Properties predicted by machine learning for real and hypothetical materials (not calculations).

Cr1 Mg1 O6 Ti2 [C2/c] was studied in ML-r2SCAN+U, where its d(log moment)/d(log volume) equals 0.20.

Co4 Cu1 Sc5 [P4/mmm] was studied in ML-DFT (r2SCAN), where its d(log moment)/d(log volume) equals 2.10.